Estimates for ideal, clean interfaces

V3Sn(110) (Pm-3n) on top of Nb2Se3(10-1) (P21/m) / ML-predicted r2SCAN+rVV10 / interface separation energy: 2.87 J/m2
In2Si2O7(110) (C2/m) on top of PdF4(010) (Fdd2) / ML-predicted r2SCAN+rVV10 / interface separation energy: 1.34 J/m2
berlinite-structured AlPO4(10−12) with an Au(111) overlayer / ML-predicted r2SCAN+rVV10 (remark: this method failed a lab check: a work of adhesion's change between two substrates) / work of interfacial separation per unit area: 0.33 J/m2
IrO2(100) (P42/mnm) on top of RbLaO2(10-14) (R-3m) / ML-predicted r2SCAN+rVV10 (remark: this method failed a lab check: work of separation) / interface separation energy: 1.09 J/m2
Ti3B4(001) (Immm) on top of AuSn(10-10) (P63/mmc) / ML-predicted r2SCAN+rVV10 / interface separation energy: 2.67 J/m2
SrNbO3(101) (Pnma) on top of LiAlSi(100) (F-43m) / ML-predicted r2SCAN+rVV10 (remark: this method failed a lab check: work of separation) / interface separation energy: 2.22 J/m2
NdTe(100) (Fm-3m) on top of YSe(100) (Fm-3m) / ML-predicted r2SCAN+rVV10 / interface separation energy: 0.62 J/m2
P42/mnm MgH2(110) on Fdd2 Ba3P4(010) / ML-predicted r2SCAN+rVV10 / interface separation energy: 0.57 J/m2
LaGa2(0001) (P6/mmm) on top of CaUO4(01-12) (R-3m) / ML-predicted r2SCAN+rVV10 (remark: this method failed a lab check: work of separation) / interface separation energy: 2.56 J/m2
R-3m Sr2NI(10-11) on P42/mnm SnO2(100) / ML-predicted r2SCAN+rVV10 / interface separation energy: 0.98 J/m2
HfC(100) (Fm-3m) on top of BaSe3(001) (P-421m) / ML-predicted r2SCAN+rVV10 (remark: this method failed a lab check: work of separation) / interface separation energy: 1.04 J/m2
TiN(100) (Fm-3m) on top of ZrC(100) (Fm-3m) / ML-predicted r2SCAN+rVV10 / interface separation energy: 1.4 J/m2
Y2BiO2(101) (I4/mmm) on top of CuSe2(010) (Pnnm) / ML-predicted r2SCAN+rVV10 / interface separation energy: 1.32 J/m2
Fddd TiSi2(111) on I4/mcm CuAl2(101) / ML-predicted r2SCAN+rVV10 / interface separation energy: 2.66 J/m2
Pt2Ge(10-10) (P-62m) on top of Cr3C(001) (Pnma) / ML-predicted r2SCAN+rVV10 / interface separation energy: 4.96 J/m2
B-terminated aluminium diboride-structured VB2(0001) with a Zn(0001) overlayer / ML-predicted r2SCAN+rVV10 (remark: this method has passed no lab check, and failed one on pairs that react) / work of interfacial separation per unit area: 1.79 J/m2
YSi2(101) (I41/amd) on top of Sm2O2Te(102) (I4/mmm) / ML-predicted r2SCAN+rVV10 (remark: this method failed a lab check: work of separation) / interface separation energy: 1.29 J/m2
TiRu(110) (Pm-3m) on top of InTe(100) (Fm-3m) / ML-predicted r2SCAN+rVV10 / interface separation energy: 2.22 J/m2
P63/mmc WB2(0001) on I4/m CsAgO(101) / ML-predicted r2SCAN+rVV10 (remark: this method failed a lab check: work of separation) / interface separation energy: 0.65 J/m2
TaN(10-11) (P-62m) on top of V3Si(100) (Pm-3n) / ML-predicted r2SCAN+rVV10 / interface separation energy: 4.03 J/m2
WC(10-10) (P-6m2) on top of Y5Ge3(0001) (P63/mcm) / ML-predicted r2SCAN+rVV10 / interface separation energy: 2.93 J/m2
Pm-3m YMg(100) on Fd-3m SrPd2(100) / ML-predicted r2SCAN+rVV10 / interface separation energy: 2.77 J/m2
LaGa2(10-12) (P6/mmm) on top of TiW(100) (Fd-3m) [bcc (100)] / ML-predicted r2SCAN+rVV10 / interface separation energy: 3.26 J/m2
rutile-structured ZnF2(110) with a Ni(001) overlayer / ML-predicted r2SCAN+rVV10 (remark: this method failed a lab check: a work of adhesion's change between two substrates) / work of interfacial separation per unit area: 0.96 J/m2
Ru2B3(10-10) (P63/mmc) on top of Hf2Si(101) (I4/mcm) / ML-predicted r2SCAN+rVV10 / interface separation energy: 4.66 J/m2
ScAl3(110) (Pm-3m) on top of Tl2PtCl6(110) (Fm-3m) / ML-predicted r2SCAN+rVV10 (remark: this method failed a lab check: work of separation) / interface separation energy: 1.76 J/m2
Nb4O5(100) (P42/nmc) on top of MnIr(110) (P4/mmm) / ML-predicted r2SCAN+rVV10 / interface separation energy: 3.47 J/m2
Rb2Se(110) (Fm-3m) on top of PtO2(010) (Pnnm) / ML-predicted r2SCAN+rVV10 / interface separation energy: 1.14 J/m2
Fm-3m Pt(100) on Fm-3m Ni(100) / ML-predicted r2SCAN+rVV10 / interface separation energy: 4.86 J/m2
Hf(0001) (P63/mmc) on top of MnPt(001) (P4/mmm) / ML-predicted r2SCAN+rVV10 / interface separation energy: 4.43 J/m2
Sn(110) (I41/amd) on top of Ca2Sn(001) (Pnma) / ML-predicted r2SCAN+rVV10 (remark: this method failed a lab check: work of separation) / interface separation energy: 1.38 J/m2
P63/mcm Hf5Si3(10-10) on Pnma SrTa2O6(100) / ML-predicted r2SCAN+rVV10 (remark: this method failed a lab check: work of separation) / interface separation energy: 2.15 J/m2